{"compound": "orthorhombic ScSb3O6", "space_group": "Cmc2_1", "method": "ML-r2SCANh", "electronic permittivity": 4.50}
{"compound": "BaLa2Al2PSe7", "space_group": "P21/c", "method": "ML-r²SCAN", "electronic permittivity by r2SCAN": 6.57}
{"compound": "VO(SO4)", "space_group": "P-1", "method": "ML-HSE", "electronic permittivity": 3.60}
{"compound": "triclinic CaV4Ga2FeAs2O15", "space_group": "P-1", "method": "ML-r2SCAN+U and HSE06", "electronic permittivity": 4.19}
{"compound": "orthorhombic MnVO4", "space_group": "Cmcm", "method": "ML-HSE", "electronic permittivity": 4.76}
{"compound": "tetragonal YIn(AsO4)2", "space_group": "I-4m2", "method": "ML-HSE", "electronic permittivity": 3.40}
{"compound": "Ce4N2Se3", "space_group": "Pnma", "method": "ML-r²SCAN", "electronic permittivity": 8.3}
{"compound": "orthorhombic K2TiTe3", "space_group": "Cmc2_1", "method": "ML-r²SCAN", "electronic permittivity by r2SCAN": 6.47}